Estimates, from a fitted model

For each compound: ML-estimated enthalpy of formation [eV/atom]; ML-estimated linear thermal expansion coefficient [10⁻⁶/K]; ML-estimated volume per atom [Å^3]; ML-estimated shear modulus [GPa]; ML-estimated coefficient of thermal conductivity [W m⁻¹ K⁻¹]
Er<sub>5</sub>Sb<sub>9</sub> [P2<sub>1</sub>/c] is -0.83 13.3 26 34 10
KCl<sub>3</sub>F<sub>4</sub> is -1.18 41.7 19.4 6.2 1.0
Li3N2Au [Ia-3] is -0.39 23.3 11.4 36 4.7
Tl<sub>3</sub>GeTe<sub>4</sub> is -0.26 20.7 32 9 0.38
Te0.61Se0.39 is -0.03 26.7 30 15 1.6
TiMnCd3S7 is -0.93 11.6 21 24 0.9
KMg<sub>2</sub>H<sub>5</sub> is -0.29 18.3 12.4 26 5.9
MgN<sub>2</sub> is -0.31 13.2 11.4 42 14